formula	space group	case	functional	remark	result
amorphous In76Mg19Ge5 oxide	-	-	ML-r2SCAN+rVV10	a learned potential made the glass	volumetric mass density 6.25 g/cm3
GaP0.3125As0.6875/Al0.125In0.875P heterojunction, (001) orientation, at the in-plane lattice constant of GaP	-	-	ML-HSE06 + spin-orbit coupling	this method failed a lab check	VBO (GaAs0.6875P0.3125 − In0.875Al0.125P) 0.23 eV
tungsten diselenide (WSe2)	P63/mmc	Mg(i) center	an ML model of the study of a defect (r2SCAN+rVV10, against HSE06's band edges)	further charges may be stable	defect formation energy at mid-gap under the most favorable growth conditions 2.70 eV
MgCd2CaSe4	I-4	-	ML-r2SCAN+rVV10	-	isotopically pure average lattice thermal conductivity at 300 K (r2SCAN, BTE) 2.09 W/(m·K)
Ga3Pt12Mo	P4/mmm	-	ML-r2SCAN+rVV10, from the Fermi surface	-	⟨ωp⟩ 2.86 eV
germanium(100) contacted by nickel arsenide	-	-	ML-r2SCAN with HSE06 band edges	this method failed a lab check	barrier height ΦBn 0.60 eV
Sr4AuB	P4/nbm	(102) surface	ML-DFT (r2SCAN)	-	γ_surf 0.44 J/m²
molybdenum(110)/sodium oxide (110)	-	-	ML-r2SCAN+rVV10 with HSE06 band edges	-	barrier height ΦBn 0.11 eV
Au2PdNi	P4/mmm	(111)-oriented surface	ML-DFT (r2SCAN)	-	WF 5.05 eV
CdCaFr4Te4	I222	(010)-oriented surface	ML-r2SCAN+rVV10	-	valence band maximum below the vacuum level 3.87 eV
ordered CsTa0.4Nb0.6O2F2	Pc	at 300 K	ML-DFT (r2SCAN)	-	isotopically pure lattice thermal conductivity 1.06 W/(m·K)
amorphous aluminum silicon oxynitride (Si/(Al+Si) = 0.41, N/(N+O) = 0.22)	-	-	an ML model of a learned potential	-	volumetric mass density 2.77 g/cm3
cadmium sulfide (0001) contacted by dimolybdenum carbide	-	-	ML-DFT (r2SCAN)	-	interfacial energy σ 1.07 J/m²
cubic calcium pyroniobate (110)/orthorhombic Te2SO7(010) heterojunction, coincidence cell 2	-	-	ML-r2SCAN+rVV10 with HSE06 band edges	-	VBO (Ca2Nb2O7 − Te2SO7) 3.31 eV
GaSb0.3125As0.6875/AlSb0.25As0.75 heterojunction, (001) orientation, at the in-plane lattice constant of GaSb	-	-	ML-HSE06 + spin-orbit coupling	this method failed a lab check	VBO (GaAs0.6875Sb0.3125 − AlAs0.75Sb0.25) 0.50 eV
GeSe2	P21/c	Se vacancy	ML-DD-RSH-CAM	further charges may be stable	(-/0) defect level above the top of the valence band 2.52 eV
NaBi2	Cmmm	(131) surface	ML-RPBE	-	ΔE_H (RPBE) 0.49 eV
cubic CuAu3(111) grown on cubic indium phosphide (100), coincidence cell 2	-	-	ML-r2SCAN+rVV10	this method failed a lab check	work of separation W_sep 1.79 J/m²
AlFeCa2O6	P21/c	(10-2)-oriented surface, from the bulk band edges	ML-r2SCAN+U	-	valence band maximum below the vacuum level 5.98 eV
ScY3Si3	P21/c	-	ML-DFT (r2SCAN)	-	E_form -0.84 eV atom⁻¹
amorphous B87Ge13 oxide	-	-	ML-DFT (r2SCAN)	a learned potential made the glass	zero-frequency dielectric constant 3.79
Al4Ga2O9	P-3c1	H(i) center	an ML model of the study of a defect (r2SCAN, against HSE06's band edges)	further charges may be stable	defect formation energy at mid-gap under the most favorable growth conditions 1.50 eV
Cu5Pd4Ta	P-1	-	ML-DFT (r2SCAN)	-	bulk elastic modulus 184 GPa
ordered Mg0.25Zn0.75Se	I-42m	Se(i) center, in the growth that favours it most	ML-r2SCAN with HSE06 band edges	further charges may be stable	formation energy with the Fermi level at midgap 1.93 eV